Surrogate-model predictions

InGaZnO4 in P2/m, single B atom replacing Zn in the first coordination shell of Ti substituting for Ga, an ordered alloy by ML-estimated HSE06 -> energy released by the reaction B_Zn(+1) + Ti_Ga(+1) → B_Zn–Ti_Ga(+2) -0.15 eV
zinc-blende InP in F-43m, Sn in place of one In atom beside N replacing a P atom by surrogate HSE06 -> binding energy (positive if they attract) (between neutral defects) 0 eV
alpha-Al2O3 in R-3c, N on O's site next to interstitial Li by estimated HSE06 -> association energy for N_O(-1) + Li_i(-1) → N_O–Li_i(-2) 0.03 eV
hexagonal GaN, Ba occupying one Ga site as a nearest neighbour of Zn substituting for Ga by surrogate HSE06 -> defect-pair binding energy for Ba_Ga(0) + Zn_Ga(-1) → Ba_Ga–Zn_Ga(-1) 0.43 eV